Machine-learning estimates, not calculations

compound & functional & remark & work of interfacial separation [J m-2] \\
\hline
Fd-3m YNi2(110) on I-42d ZnSnAs2(110) & estimated r²SCAN+rVV10 & this method failed a lab check: work of separation & 2.49 \\